MnTbPO$_{5}$ (space group No. 58) was studied in ML-r²SCAN+U, where its ΔH$_{f}$ equals -3.0 eV/atom.
SiO$_{2}$ covered by crystalline Ti$_{3}$ZrN$_{4}$ was studied in ML-r2SCAN meta-GGA (remark: a learned potential made the glass), where its rigid work of separation equals 0.9 J/m2.
VW on amorphous SiO2 was studied in ML-r2SCAN meta-GGA (remark: a learned potential made the glass), where its rigid work of separation equals 2.3 J/m2.
Within ML-HSE06 hybrid DFT, a vacancy on the selenium sublattice (V$_{Se}$) in GdSc$_{3}$Se$_{6}$ (space group No. 11) (remark: further charges may be stable) is found to have an ε(+/0) − E$_{v}$ of 1.2 eV.
C$_{4}$H$_{8}$K$_{2}$N$_{4}$BaO$_{10}$ (space group No. 14) was studied in ML-HSE06 hybrid DFT, where its estimated band gap E$_{g}$ equals 4.7 eV.
A vacancy on the copper sublattice (V$_{Cu}$) in CuP$_{2}$ (space group No. 33) (optimal growth conditions for forming the defect) was studied in ML-r²SCAN with HSE06 band edges (remark: further charges may be stable), where its formation energy for E$_{F}$ in the middle of the band gap equals 0.4 eV.
Within ML-r2SCAN meta-GGA, amorphous silicon magnesium scandium oxynitride (Mg/(Si+Mg+Sc) = 0.4, Sc/(Si+Mg+Sc) = 0.08, N/(N+O) = 0.05) (remark: a learned potential made the glass) is found to have an E$_{form}$ of -2.9 eV/atom.
Ge(001) with a Hf$_{2}$Si overlayer was studied in ML-r²SCAN with HSE06 band edges (remark: this method failed a lab check), where its n-type Schottky barrier equals 0.5 eV.
shandite-type Ni$_{3}$In$_{2}$S$_{2}$ was studied in ML-r2SCAN meta-GGA, where its modulus of rigidity equals 41 GPa.
Within ML-r2SCAN meta-GGA, Mn$_{2}$FeRu$_{3}$(010) (space group No. 65) is found to have a work function Φ of 4.6 eV.
Within ML-r2SCAN meta-GGA, Sm$_{2}$Co$_{5}$B$_{2}$ (space group No. 9) is found to have a bulk elastic modulus of 142 GPa.
amorphous silicon tantalum scandium oxynitride (Ta/(Si+Ta+Sc) = 0.38, Sc/(Si+Ta+Sc) = 0.18, N/(N+O) = 0.16) was studied in an ML model of a learned potential, where its mass density (ρ) equals 4.8 g/cm³.
PbZrO3/Ba0.5Pb0.5SnO3 on LaScO3(001) was studied in an ML model of a dielectric-dependent hybrid + spin-orbit coupling (remark: this method failed a lab check), where its VBO (PbZrO$_{3}$ − Ba$_{0.5}$Pb$_{0.5}$SnO$_{3}$) equals 0.9 eV.
a film of Ti$_{3}$Al(10$\bar{1}$0) on AgAlS$_{2}$(101) was studied in ML-r²SCAN+rVV10 (remark: this method failed a lab check), where its work per unit area to separate the interface into two free surfaces equals 2.4 J/m2.
Within ML-r2SCAN meta-GGA, Tl$_{2}$PaMo$_{3}$Te$_{12}$ (space group No. 166) is found to have a ΔH$_{f}$ of -0.4 eV/atom.
YMnTiGe2 (space group C2/c) was studied in ML-r2SCAN meta-GGA, where its ω$_{p}$ equals 1.5 eV.
Within ML-HSE06 hybrid DFT, HgH15C10Br3N2 (space group Fmm2) is found to have an estimated band gap E$_{g}$ of 3.4 eV.
Within ML-r2SCAN meta-GGA, HfSiO$_{4}$ covered by Ba$_{3}$Hf, with 4.5 interfacial O atoms per nm² (remark: a learned potential made the glass) is found to have a rigid work of separation of 2.5 J/m2.
an InP(111)A/Nd$_{2}$O$_{2}$S(0001) stack was studied in ML-r²SCAN+rVV10 with HSE06 band edges (remark: 4f levels left out), where its VBO (InP − Nd$_{2}$O$_{2}$S) equals 1.6 eV.
BaPbS$_{4}$ (space group No. 5) was studied in ML-r2SCAN meta-GGA, where its κ$_{L}$ (avg., isotopically pure, 300 K, r2SCAN-BTE) equals 0.9 W/mK.
Within ML-DD-r²SCANH with spin-orbit coupling, Cu2Zn3S4 (space group P21) is found to have an estimated band gap E$_{g}$ of 2.3 eV.
O on Ca's site in Ca3In4O9 (space group Cmm2) was studied in ML-HSE06 hybrid DFT (remark: further charges may be stable), where its ε(+/0) − E$_{v}$ equals 1.1 eV.
CsLi$_{2}$SCl (space group No. 63) was studied in ML-r²SCAN+rVV10, where its electron band mass equals 0.5 m₀.
Within ML-r²SCAN+rVV10 with HSE06 band edges, Ima2 Ca2Al2O5(110) on I4/mmm Sr4As2O(001) is found to have a VBO (Ca$_{2}$Al$_{2}$O$_{5}$ − Sr$_{4}$As$_{2}$O) of -2.6 eV.